ML estimates for known or invented materials:

ML-HSE06 run on tetragonal MgCdSn2P4 (I-4), Ni incorporated on the Cd sublattice (remark: further charges may be stable) finished: trap depth Ec − Et (0/-) = 0.55 eV
ML-r2SCAN+rVV10 run on tetragonal Ba3CaLa4Bi6 (P4/n) finished: figure of merit ρ0λ = 77 ×10⁻¹⁶ Ω m²
ML-r2SCAN with spin–orbit coupling run on cubic Cs2RbScCl6 (Fm-3m) finished: r2SCAN-calculated gap including spin-orbit effects = 4.75 eV
ML-r²SCAN run on tetragonal Ti4AuSn (P4/mcc) finished: volumetric mass density = 7.70 g cm⁻³
ML-r2SCAN+rVV10 shifted to the HSE06 gap run on triclinic N26H26Br2O2P2 (P-1) finished: birefringence Δn at long wavelengths = 0.159
ML-r²SCAN run on trigonal Ba2PtIn6 (P-3m1) finished: reflectance dip wavelength = 450 nm
ML-r2SCAN+rVV10 shifted to the HSE06 gap run on trigonal Rb12Zn3Hg2Te3Se8 (P31m) finished: birefringence Δn at long wavelengths = 0.151
ML-r2SCAN+rVV10 run on orthorhombic Y2SeS2 (Ibca) finished: phonon band centre = 180 cm-1